Surrogate-model predictions

Ge (Fd-3m), interstitial Nb diffusion, diamond-cubic, charge 0; ML-estimated r2SCAN; migration barrier 1.55 eV
bixbyite In2O3, complex of the Cr_i defect and a single In vacancy at nearest-neighbour separation; ML-estimated HSE06 (remark: shallow levels aren't counted); energy of the +1/0 transition above the valence band top 1.85 eV
α-quartz SiO2, complex of a single Zn atom replacing Si and an extra H atom between lattice sites at nearest-neighbour separation; estimated HSE06; stabilization energy of the pair in Zn_Si(0) + H_i(+1) → Zn_Si–H_i(+1) 1.26 eV
bulk hexagonal BN, nearest-neighbour pair of Cr at an interstitial site and In on the B sublattice; ML-estimated HSE06 (remark: shallow levels aren't counted); ε(0/-1) − E_V 4.64 eV